{"compound": "glassy 75.5Ga2O3·18.2ZnO·6.4Al2O3", "method": "ML-r²SCAN+rVV10", "remark": "a learned potential made the glass", "formation energy per atom (E_form) [eV atom⁻¹]": -2.06}
{"compound": "amorphous As28Zr12Te36Se24", "method": "ML-r²SCAN with HSE06's shift", "remark": "a learned potential made the glass; this method failed a lab check", "predicted Tauc optical gap [eV]": 0.98}
{"compound": "orthorhombic ordered SrCd0.75Zn0.25Hf2O6(100) surface", "space_group": "#26", "method": "ML-DFT (r2SCAN)", "ionisation energy [eV]": 5.78}
{"compound": "orthorhombic NbSbO4", "space_group": "#33", "system": "substitutional Au impurity at the O site, in the growth that favours it most", "method": "ML-r²SCAN with HSE06 band edges", "remark": "further charges may be stable", "formation energy with the Fermi level at midgap [eV]": 2.59}
{"compound": "glassy Ga19Sn12Te69", "method": "ML-r²SCAN+rVV10", "remark": "a learned potential made the glass", "E-modulus [GPa]": 23.8}
{"compound": "tetragonal YFeSi3(101) surface", "space_group": "#107", "method": "ML-DFT (r2SCAN)", "vacuum work function [eV]": 3.38}
{"compound": "interface of AgNbO3 with K0.5Ag0.5NbO3, coherently strained to (001)-oriented La0.5Bi0.5Al0.5Sc0.5O3", "method": "an ML model of a dielectric-dependent hybrid+SOC", "remark": "this method failed a lab check", "valence band discontinuity ΔEv (positive if higher in the first layer) [eV]": 0.40}
{"compound": "glassy Ge31Si12Sb5Te18Se34", "method": "ML-hybrid DFT (HSE06)", "remark": "a learned potential made the glass", "predicted band gap (tail states excluded) [eV]": 1.71}
{"compound": "rhombohedral BiFeNbO6", "space_group": "#160", "method": "ML-r²SCAN+U", "predicted Eg [eV]": 0.07}
{"compound": "orthorhombic ScTa2S6", "space_group": "#59", "method": "ML-r²SCAN+D4", "predicted Eg [eV]": 0.00}
{"compound": "interface of Sr0.5Pb0.5HfO3 with Ba0.5Ca0.5SnO3, coherently strained to (001)-oriented SrSnO3", "method": "an ML model of a dielectric-dependent hybrid+SOC", "remark": "this method failed a lab check", "valence band discontinuity ΔEv (positive if higher in the first layer) [eV]": 1.53}
{"compound": "tetragonal KNaNdNbO5(001) surface", "space_group": "#129", "system": "from the bulk band edges", "method": "ML-hybrid DFT (HSE06)", "remark": "4f levels left out", "ionisation energy [eV]": 5.11}
{"compound": "orthorhombic Co3Al2B2(061) surface", "space_group": "#65", "method": "ML-RPBE", "RPBE adsorption energy of OH [eV]": -0.56}
{"compound": "monolayer antimonene in contact with Au (100)", "method": "ML-r²SCAN+rVV10", "work of adhesion W_adh for rigid separation [J m-2]": 1.07}
{"compound": "hexagonal FTi4S3(10-10) surface", "space_group": "#194", "method": "ML-BEEF-vdW, on RPBE's structures", "energy of adsorption Ead of oxygen at the BEEF-vdW level [eV]": -2.43}
{"compound": "hexagonal ZnCo2", "space_group": "#191", "method": "ML-DFT (r2SCAN)", "Drude plasma frequency [eV]": 6.67}
{"compound": "interface of InGaAs (31.25% In) with InGaP (62.5% In), coherently strained to (001)-oriented InP", "method": "ML-HSE06+SOC", "remark": "this method failed a lab check", "conduction band discontinuity ΔEc (positive if higher in the second layer) [eV]": 0.39}
{"compound": "NbAs2 (20-1) (C2/m) grown on Ag2O3 (010) (Fdd2)", "method": "ML-r²SCAN+rVV10", "remark": "this method failed a lab check", "work per unit area to separate the interface into two free surfaces [J m-2]": 5.18}
{"compound": "monoclinic RbTlCO3", "space_group": "#12", "method": "ML-DFT (r2SCAN)", "predicted Eg [eV]": 3.42}
{"compound": "La", "space_group": "P63/mmc", "system": "dilute Sn solute", "method": "ML-DFT (r2SCAN)", "solution energy E_sol (elemental solute reference) [eV]": -1.78}
{"compound": "orthorhombic Tl3Y5O12", "space_group": "#24", "method": "ML-DFT (r2SCAN)", "remark": "without LO-TO splitting", "ω_max(Γ) [1/cm]": 590}
{"compound": "orthorhombic Ac4GePbN", "space_group": "#63", "method": "ML-r²SCAN+rVV10", "predicted Eg [eV]": 0.00}
{"compound": "tetragonal SrTiO3(211) surface", "space_group": "#99", "method": "ML-r²SCAN+rVV10", "surface formation energy [J m-2]": 1.49}
{"compound": "glassy 68GeO2·32SiO2", "method": "ML-r²SCAN with HSE06's shift", "remark": "a learned potential made the glass; this method failed a lab check", "predicted Tauc optical gap [eV]": 5.31}